# Neural-network predictions for possibly hypothetical materials (not simulated directly)

1. orthorhombic SrGd2O4(100)/cubic Ge(111) heterostructure: ML-r2SCAN+rVV10 with HSE06 band edges (remark: 4f levels left out) band offset VBM(SrGd2O4) − VBM(Ge) -2.70 eV
2. Sc7BN8 in Cm, Sc migration by the vacancy mechanism, charge: 3, path: the easiest: ML-r2SCAN on a learned potential's paths diffusion energy barrier 2.18 eV
3. amorphous Ge22S37Sb41: ML-r2SCAN+rVV10 (remark: a learned potential made the glass) mass density 4.62 g cm⁻³
4. amorphous Al51Ti42Si7 oxide: ML-r2SCAN with HSE06's shift (remark: a learned potential made the glass; this method failed a lab check) estimated Tauc optical gap 4.26 eV
5. amorphous GeO2/La2O3-doped SiO2 (11.8 mol% GeO2 and 7.5 mol% La2O3): ML-r2SCAN (remark: a learned potential made the glass) zero-frequency dielectric constant 6.19
6. SnP3 contact on AlGaN2(000-1): ML-r2SCAN with HSE06 band edges (remark: this method failed a lab check) electron Schottky barrier 1.24 eV
7. SbP in Fm-3m: ML-r2SCAN+rVV10 B0 81 GPa
8. Y3Ni4Mn4N3 in I4/mmm: ML-r2SCAN plasma frequency 1.96 eV